Surrogate-model predictions

TaSi₂ (101̄0) deposited on Ta₄N₅ (001) by ML-r²SCAN+rVV10 → work of separation 2.71 J/m²
P4/mmm TiAl(101) on P4/mmm TiAlN2(110) [rock salt (100)] by ML-r²SCAN+rVV10 → work of separation 1.88 J/m²
SnTe (111) deposited on BeO (101̄0) by ML-r²SCAN+rVV10 → work of separation 0.31 J/m²
Hf₃AlN (001) deposited on Ho (0001) by ML-r²SCAN+rVV10 → work of separation 2.88 J/m²
Os (101̄0) deposited on Li₂S (110) by ML-r²SCAN+rVV10 (remark: this method failed a lab check: work of separation) → work of separation 1.4 J/m²
BaAg₂ (112) deposited on YbIn (110) by ML-r²SCAN+rVV10 → work of separation 1.44 J/m²
hexagonal Co (101̄1) deposited on Sn (101) by ML-r²SCAN+rVV10 → work of separation 2.87 J/m²
MoP (101̄0) deposited on TiW (110) [bcc (110)] by ML-r²SCAN+rVV10 → work of separation 4.64 J/m²
PdCoO₂ (011̄2) deposited on Zr₃Te (101) by ML-r²SCAN+rVV10 → work of separation 3.65 J/m²
Fd-3m YIr2(111) on Fm-3m K2O(111) by ML-r²SCAN+rVV10 (remark: this method failed a lab check: work of separation) → work of separation 1.58 J/m²
YB₂ (112̄0) deposited on Ca (110) by ML-r²SCAN+rVV10 → work of separation 2.18 J/m²
TaRu (101) deposited on Mo₂GaC (101̄2) by ML-r²SCAN+rVV10 → work of separation 4.49 J/m²
Y₂C (101̄4) deposited on GaF₃ (101̄4) by ML-r²SCAN+rVV10 (remark: this method failed a lab check: work of separation) → work of separation 3.36 J/m²
P63/mmc Re(10-11) on I-42d CuInS2(110) by ML-r²SCAN+rVV10 (remark: this method failed a lab check: work of separation) → work of separation 2.99 J/m²
Sc₂Si₂O₇ (010) deposited on InN (101̄0) by ML-r²SCAN+rVV10 → work of separation 1.22 J/m²
Pm-3m TmAu(100) on C2/m Sr2Ru3O10(10-1) by ML-r²SCAN+rVV10 → work of separation 5.17 J/m²